Surrogate-model predictions

{"formula": "Li3Sb(110) (Fm-3m) deposited on Si(100) (Fd-3m)", "xc": "estimated r²SCAN+rVV10", "interfacial work of separation [J/m^2]": 1.4}
{"formula": "P-3m1 Co2AlSi2(0001) on P-6m2 WC(10-10)", "xc": "estimated r²SCAN+rVV10", "interfacial work of separation [J/m^2]": 3.36}
{"formula": "P63/m Ti3Se4(10-10) on I41/amd YVO4(100)", "xc": "estimated r²SCAN+rVV10", "remark": "this method failed a lab check: work of separation", "interfacial work of separation [J/m^2]": 1.28}
{"formula": "TiAl3(112) (I4/mmm) deposited on HfSi(210) (Pnma)", "xc": "estimated r²SCAN+rVV10", "interfacial work of separation [J/m^2]": 3.06}
{"formula": "Mo(110) (Im-3m) deposited on B6As(01-12) (R-3m)", "xc": "estimated r²SCAN+rVV10", "remark": "this method failed a lab check: work of separation", "interfacial work of separation [J/m^2]": 3.94}
{"formula": "ZrB12(110) (Fm-3m) deposited on Ta2AlC(0001) (P6_3/mmc)", "xc": "estimated r²SCAN+rVV10", "interfacial work of separation [J/m^2]": 5.3}
{"formula": "CaTi2O4(001) (Cmcm) deposited on RbCl(100) (Fm-3m)", "xc": "estimated r²SCAN+rVV10", "remark": "this method failed a lab check: work of separation", "interfacial work of separation [J/m^2]": 0.83}
{"formula": "Ba3MgNb2O9(11-20) (P-3m1) deposited on BeTe(110) (F-43m)", "xc": "estimated r²SCAN+rVV10", "interfacial work of separation [J/m^2]": 1.12}
{"formula": "YCu5(0001) (P6/mmm) deposited on Mg2Si(111) (Fm-3m)", "xc": "estimated r²SCAN+rVV10", "remark": "this method failed a lab check: work of separation", "interfacial work of separation [J/m^2]": 1.84}
{"formula": "Cu(100) (Fm-3m) deposited on MgGeP2(001) (I-42d)", "xc": "estimated r²SCAN+rVV10", "remark": "this method failed a lab check: work of separation", "interfacial work of separation [J/m^2]": 2.32}
{"formula": "SrHg(110) (Pm-3m) deposited on ZrC(100) (Fm-3m)", "xc": "estimated r²SCAN+rVV10", "interfacial work of separation [J/m^2]": 1.51}
{"formula": "Tm(0001) (P6_3/mmc) deposited on TaAs(101) (I4_1md)", "xc": "estimated r²SCAN+rVV10", "interfacial work of separation [J/m^2]": 3.79}
{"formula": "CuZn(110) bonded to Si-terminated Mo5Si3(110) (W5Si3 type)", "xc": "estimated r²SCAN+rVV10", "remark": "this method has passed no lab check, and failed one on pairs that react", "interfacial work of separation [J/m^2]": 2.59}
{"formula": "La(001) bonded to WO2(111) (tugarinovite type)", "xc": "estimated r²SCAN+rVV10", "remark": "this method has passed no lab check, and failed one on pairs that react", "interfacial work of separation [J/m^2]": 2.42}
{"formula": "NiB(010) (Cmcm) deposited on ZrCoBi(110) (F-43m)", "xc": "estimated r²SCAN+rVV10", "remark": "this method failed a lab check: work of separation", "interfacial work of separation [J/m^2]": 2.47}
{"formula": "Ti2GaN(0001) (P6_3/mmc) deposited on CaSnO3(100) (Pnma)", "xc": "estimated r²SCAN+rVV10", "remark": "this method failed a lab check: work of separation", "interfacial work of separation [J/m^2]": 4.48}